Note: every value here is a machine-learned estimate of the named method's result; none was calculated or measured. Some random noise has been added.

Result for the 1NN complex of the vanadium interstitial with B at an interstitial site in bixbyite Y2O3, estimated HSE06 level, complex binding energy (sum of the two neutral formation energies minus that of the neutral pair): 2.05 eV.
In estimated HSE06, the pair binding energy (energy of the isolated neutral defects minus that of the neutral pair) associated with a vacancy on the Al sublattice and a single Br atom replacing O in adjacent positions in the α-Al2O3 lattice is about 9.1 eV.
Question: For an interstitial Zr atom and one vanadium atom in place of a host Si atom on neighbouring sites in SiO2, what is the neutral-pair binding energy (positive when the pair is more stable than its separate neutral parts) in estimated HSE06? Answer: 3.3 eV.
For the binding energy (energy released when two neutral defects form a neutral pair) of a pair of adjacent defects in cuprite Cu2O comprising Co at a site normally held by Cu and H at an interstitial site, estimated HSE06 yields 1.6 eV.
Method: estimated HSE06; property: neutral-state binding energy; structure: an interstitial Cu atom with an extra Ti atom between lattice sites as its nearest neighbour in ZrO2; value: 0.4 eV.
Based on estimated HSE06, the neutral-state binding energy for the first-neighbour pair formed by W at an interstitial site and an extra Nb atom between lattice sites in GaSb (F-43m) is estimated at about 1.49 eV.
Method: estimated HSE06; property: defect-defect binding energy; structure: Zr on the Mo sublattice as a nearest neighbour of F on the S sublattice in MoS2 (P63/mmc) (remark: all defects neutral); value: about 1.9 eV.
Note on zinc-blende InP with an extra Zr atom between lattice sites sitting right next to Bi substituting for P: binding energy (separated minus paired, all defects neutral) with estimated HSE06 is about 0.2 eV.
Evaluating the pair dissociation energy (energy needed to split the neutral pair into isolated neutral defects) for a complex of one Re atom in place of a host In atom and a vacancy left by a missing Zn atom at nearest-neighbour separation in crystalline InGaZnO4, with Ga and Zn ordered in rows with estimated HSE06 gives 2.0 eV.
At the estimated HSE06 level, the defect binding energy (pair and separate parts all uncharged, positive means bound) for the As-on-O substitution as a nearest neighbour of Sn occupying one Ti site in anatase TiO2 is about 0.2 eV.
In the case of the centre in crystalline InGaZnO4, with Ga and Zn ordered in rows resulting from the capture of a single Sc interstitial by the Ga vacancy (remark: all defects neutral), the binding energy from estimated HSE06 is about 8.8 eV.
In estimated HSE06, the defect-pair binding energy (all species neutral, positive for attraction) associated with C (Fd-3m) containing Co substituting for C and an interstitial W atom as nearest neighbours is 4.2 eV.
Density functional theory with estimated HSE06 puts the pair binding energy (neutral charge states, negative if unbound) for the nearest-neighbour configuration of interstitial H and an extra Na atom between lattice sites in La2O3 at 1.0 eV.
Based on estimated HSE06, the pair binding energy (energy of the isolated neutral defects minus that of the neutral pair) for polar orthorhombic HfO2 containing N substituting for O and the Co_i defect as nearest neighbours is estimated at 4.25 eV.
Applied to interstitial Cr with Cl on the N sublattice as its nearest neighbour in bulk hexagonal BN, estimated HSE06 gives the binding energy (energy released when two neutral defects form a neutral pair) as 2.60 eV.
The estimated HSE06 result for the binding energy (drop in energy from two distant neutral defects to one neutral pair) of Si2N2O (Cmc21) containing a single As atom replacing N and one Mn atom in an interstitial position as nearest neighbours is 1.1 eV.
Based on estimated HSE06, the binding energy for the Cl adatom in the first coordination shell of one Nb atom in place of a host Mo atom in monolayer MoS2 (remark: all defects neutral) is estimated at about 0.56 eV.
